# Predictions of a model fitted to DFT for materials that may not exist (not calculations)

Q: What does ML-r2SCAN+U give for the (010) facet of MoBO3 [C2/c] (from the bulk band edges)?
A: The ionization energy is 5.81 eV.

Task: estimate the ML-HSE result for K6Li3In5Ga2H18F12 [P321].
Answer: electronic permittivity 2.60

Task: estimate the ML-r2SCAN+rVV10 result for C12H16Ir4Ca [C2/c].
Answer: predicted band gap 0.89 eV

Q: What does ML-r2SCAN with HSE06 band edges give for Se on the In site (Se_In) in orthorhombic AISe (remark: further charges may be stable)?
A: The transition level above valence band (+1/0) is 0.42 eV.

Q: What does ML-r²SCAN give for the (001) facet of NaCuAsO4 [Pbca] (from the bulk band edges)?
A: The ionization energy is 6.27 eV.

Task: estimate the ML-r2SCAN with HSE06 band edges result for Ti3Ir on SiGe(001) (remark: this method failed a lab check).
Answer: electron barrier 0.48 eV

Q: What does ML-r2SCAN+rVV10 with HSE06 band edges give for C2/m HgCdO2(11-1) on P-3m1 BaMg2P2(0001)?
A: The valence offset (film less substrate) is -1.48 eV.

Task: estimate the ML-r²SCAN result for La2Y2SiNi3 [Imm2].
Answer: plasma frequency 2.54 eV